Predictions of a model fitted to DFT for materials that may not exist (not first-principles results)

formula, space group, case, functional, remark, result
Y12Hf8Cr5Bi10, P3m1, -, ML-r²SCAN, -, compression modulus 73 GPa
amorphous Fe0.66Co0.14Mo0.13Ge0.07, -, -, ML-r²SCAN, a learned potential made the glass, formation energy per atom (E_form) 0.2 eV/atom
ZnAlO(AsO4), P21/c, -, ML-r²SCAN, -, optical permittivity ε_opt 2.9
Sc3MoO2, Immm, -, ML-r²SCAN+rVV10, -, compression modulus 158 GPa
YSbW2N6, R3, (0001) slab, ML-r²SCAN, -, surface energy 0.6 J/m²
LiAl6H6Pd10Rh4, P21, -, ML-GGA-PBEsol, -, heat of formation -0.6 eV/atom
amorphous Ba0.56Zr0.44O1.44, -, -, ML-r²SCAN+rVV10, a learned potential made the glass, formation energy per atom (E_form) -3.4 eV/atom
YGaO3, Pnma, vanadium-on-Y substitution, ML-HSE06, further charges may be stable, (0/1−) acceptor level above the valence band 3.9 eV
NaNbB2O6, Cmc21, (100) surface, ML-r²SCAN, -, surface energy 0.6 J/m²
BaSc2S4, Pnma, "Sc on the Ba site, growth conditions giving the lowest defect formation energy", ML-r²SCAN with HSE06 band edges, further charges may be stable, midgap formation energy 0.4 eV
amorphous Al0.82La0.18O1.5, -, -, ML-r²SCAN, a learned potential made the glass, DC dielectric constant 12
ZrTaWC3, C2/m, -, "ML-r²SCAN, quasi-harmonic to first order", -, α_V/3 at 300 K (r2SCAN) 6 ×10⁻⁶ K⁻¹